Estimated by a model fitted to DFT

We ran surrogate hybrid DFT (HSE06) on a Nb–Nb defect pair (Nb_Hf–Nb_Hf) in m-HfO2 (remark: shallow levels aren't counted) and found that its charge-state transition level (−1/0) referenced to the VBM is 4.45 eV.